compound, space group, method, remark, result
GeO6Ta2, "P1, #1", ML-r2SCAN, without LO-TO splitting, highest phonon wavenumber at q = 0 (without LO–TO splitting) 936 1/cm
ZnO(10-10) with a Ta2B overlayer, -, ML-r²SCAN with HSE06 band edges, this method failed a lab check, electron injection barrier -0.15 eV